ML-r²SCAN+rVV10 predicts that non-crystalline 60.8SiO₂·17Y₂O₃·22.2WO₃ (remark: a learned potential made the glass) has a Young's modulus of elasticity of 64 GPa.
ML-r²SCAN+rVV10 gives amorphous La84Si11Al5 oxide (remark: a learned potential made the glass) a Young's modulus of elasticity of 80 GPa.
ML-r²SCAN+rVV10 gives amorphous Ge16Si10Se74 (remark: a learned potential made the glass) a Young's modulus of elasticity of 12.4 GPa.
ML-r²SCAN+rVV10 predicts that amorphous Si18Ge6Se60Te16 (remark: a learned potential made the glass) has a Young's modulus of elasticity of 13.1 GPa.